ML-r²SCAN predicts that Ti₃Sn/a-Al₂O₃, with 7 interfacial O atoms per nm² (remark: a learned potential made the glass) has a rigid work of separation of 2.22 J m⁻². ML-r²SCAN predicts that a PdPt(110) slab (P4/mmm, #123) has a WF of 5.22 eV. ML-r2SCAN+rVV10 predicts that ZrOS(100) with a FeAl₃Si₂(001) overlayer (remark: this method failed a lab check) has a work per unit area to separate the interface into two free surfaces of 2.47 J m⁻². ML-r²SCAN gives Nb₃VFe₄O₁₆ (P1̄, #2) a shear modulus of 65 GPa.